ML-r2SCAN+rVV10 with HSE06 band edges gives the rhombohedral KYS₂(0001)/orthorhombic SrZrO₃(010) heterojunction, coincidence cell 2 a valence band step from SrZrO₃ to KYS₂ of 2.3 eV.
ML-r2SCAN+rVV10 with HSE06 band edges predicts that Fm-3m NaCl(100) on Imma SiB3(110), fit 2 has a valence band step from SiB₃ to NaCl of -3.6 eV.
ML-r2SCAN+rVV10 with HSE06 band edges gives the tetragonal BaTiO₃(110)/cubic BAs(110) heterojunction a valence band step from BAs to BaTiO₃ of -3.3 eV.
ML-r2SCAN+rVV10 with HSE06 band edges predicts that Pm-3m CsBr(110) on Fd-3m C(110) has a valence band step from C to CsBr of 0.3 eV.
ML-r2SCAN+rVV10 with HSE06 band edges gives the cubic NbRuSb(110)/hexagonal MoS₂(0001) heterojunction a valence band step from MoS₂ to NbRuSb of 0.5 eV.
ML-r2SCAN+rVV10 with HSE06 band edges gives the orthorhombic Si₂N₂O(110)/cubic CaTe(100) heterojunction a valence band step from CaTe to Si₂N₂O of -2.3 eV.
ML-r2SCAN+rVV10 with HSE06 band edges gives the tetragonal TlInTe₂(100)/tetragonal KInTe₂(100) heterojunction a valence band step from KInTe₂ to TlInTe₂ of 0.5 eV.
ML-r2SCAN+rVV10 with HSE06 band edges gives the cubic LiBr(110)/zircon-type ZrSiO₄(110) heterojunction a valence band step from ZrSiO₄ to LiBr of 1.8 eV.
ML-r2SCAN+rVV10 with HSE06 band edges gives the cubic BaZrO₃(110)/orthorhombic Ag₂SiO₃(011) heterojunction a valence band step from Ag₂SiO₃ to BaZrO₃ of -0.4 eV.
ML-r2SCAN+rVV10 with HSE06 band edges predicts that the tetragonal Sr₂ZnN₂(001)/rhombohedral InSe(0001) heterojunction has a valence band step from InSe to Sr₂ZnN₂ of 0.9 eV.
ML-r2SCAN+rVV10 with HSE06 band edges gives Fm-3m Be2C(111) on Pm-3m CsPbCl3(100) a valence band step from CsPbCl₃ to Be₂C of 1.2 eV.
ML-r2SCAN+rVV10 with HSE06 band edges predicts that the trigonal AlPO₄(101̄0)/orthorhombic La₂TiO₅(100) heterojunction, coincidence cell 2 has a valence band step from La₂TiO₅ to AlPO₄ of -3.2 eV.
ML-r2SCAN+rVV10 with HSE06 band edges predicts that the cubic Si(111)/orthorhombic PbO(100) heterojunction has a valence band step from PbO to Si of 1.0 eV.
ML-r2SCAN+rVV10 with HSE06 band edges gives the orthorhombic SrGd₂O₄(100)/hexagonal K₃P(0001) heterojunction (remark: 4f levels left out) a valence band step from K₃P to SrGd₂O₄ of -2.4 eV.
ML-r2SCAN+rVV10 with HSE06 band edges predicts that the tetragonal ZrO₂(001)/cubic ZrO₂(111) heterojunction has a valence band step from the substrate to the film of -0.7 eV.
ML-r2SCAN+rVV10 with HSE06 band edges predicts that the cubic BaSnO₃(110)/tetragonal Si₃Ge(112) [diamond structure (110)] heterojunction, coincidence cell 2 has a valence band step from Si₃Ge to BaSnO₃ of -3.0 eV.